Surrogate-model predictions

[estimated r2SCAN+rVV10] Pd(001) on Y-ended YB2(11−21) (aluminium diboride structure) (remark: this method has passed no lab check, and failed one on pairs that react): work of separation = 3.67 J/m²
[estimated r2SCAN+rVV10] Hf-terminated SrHfO3 (010) (orthorhombic perovskite structure) with a Be (0001) overlayer (remark: this method failed a lab check: a work of adhesion's change between two substrates): work of separation = 1.17 J/m²
[estimated r2SCAN+rVV10] P-6m2 MoP (0001)/Fm-3m HfC (100) interface: work of separation = 3.86 J/m²
[estimated r2SCAN+rVV10] Pt(001) on MoC(10−11) (tungsten carbide structure) (remark: this method has passed no lab check, and failed one on pairs that react): work of separation = 4.87 J/m²
[estimated r2SCAN+rVV10] C2/m Gd3BiO3 (20-1)/I41/a SrWO4 (112) interface: work of separation = 1.27 J/m²
[estimated r2SCAN+rVV10] Cmcm ScGe(001) on P4/nmm LaSF(001) (remark: this method failed a lab check: work of separation): work of separation = 0.93 J/m²
[estimated r2SCAN+rVV10] Pm-3m PrMg (100)/Pm-3m CoAl (100) interface: work of separation = 4.01 J/m²
[estimated r2SCAN+rVV10] I4/m Hf5Te4 (100)/I4/mcm Ba3SiO5 (110) interface (remark: this method failed a lab check: work of separation): work of separation = 1.12 J/m²
[estimated r2SCAN+rVV10] I41md NbP (101)/Fm-3m CdF2 (111) interface (remark: this method failed a lab check: work of separation): work of separation = 1.23 J/m²
[estimated r2SCAN+rVV10] P63/mmc Cd (10-10)/P6/mmm MgB2 (10-11) interface: work of separation = 1.37 J/m²
[estimated r2SCAN+rVV10] Fm-3m ScS(100) on Pm-3m LaSn3(110): work of separation = 0.8 J/m²
[estimated r2SCAN+rVV10] HfSiO4 (101) (zircon structure) with a Ni (111) overlayer (remark: this method failed a lab check: a work of adhesion's change between two substrates): work of separation = 1.46 J/m²